Machine-learning estimates for possibly hypothetical materials (not first-principles results).

K10Na3V6PbO23 (P-4m2) by ML-r²SCAN (remark: without LO-TO splitting) -> highest Γ-point phonon frequency 927 cm^-1
Sc16Te15Se5SO3 (C2/m), (10-1) surface by ML-r2SCAN+rVV10 -> γ_surf 0.45 J m⁻²
Y3Ga3Cu12Ni3Ag2 (P4mm) by ML-r²SCAN -> shear modulus G 38.7 GPa
W on ZnO(000-1) by ML-r²SCAN -> interfacial energy σ -0.02 J m⁻²
YAlV4O13 (Pnma) by ML-r²SCAN (remark: without LO-TO splitting) -> highest Γ-point phonon frequency 1058 cm^-1
monoclinic Mg6VPCl4O9 (P21/c) by ML-r²SCAN -> electronic contribution to the dielectric constant 2.93
melt-quenched amorphous Si0.7B0.24Al0.06O1.85 by ML-r2SCAN+rVV10 (remark: a learned potential made the glass) -> density (d) 2.13 g/cm3
melt-quenched amorphous Hf0.61Al0.24Ti0.15O1.88 by ML-r2SCAN with HSE06's shift (remark: a learned potential made the glass; this method failed a lab check) -> predicted optical band gap Eg from the Tauc plot 4.31 eV
β-Ga2O3/β-AlIn0.25Ga0.75O3 on β-Al0.5Ga1.5O3(010) by an ML model of a dielectric-dependent hybrid+SOC (remark: this method failed a lab check) -> barrier height for electrons going from β-Ga2O3 to β-AlIn0.25Ga0.75O3 0.61 eV
Al0.125Ga0.875As0.625P0.375/AlP0.5625Sb0.4375 interface, strained to GaAs (001) by ML-HSE06+SOC (remark: this method failed a lab check) -> barrier height for holes going from Al0.125Ga0.875As0.625P0.375 to AlP0.5625Sb0.4375 -0.20 eV
monoclinic intermetallic Sr2Ir2In (C2/c) by ML-r²SCAN -> plasma frequency 2.44 eV
CrB-type TaB(001) on tetragonal SrO2(001) by ML-r2SCAN+rVV10 (remark: this method failed a lab check) -> interfacial work of separation 5.49 J m⁻²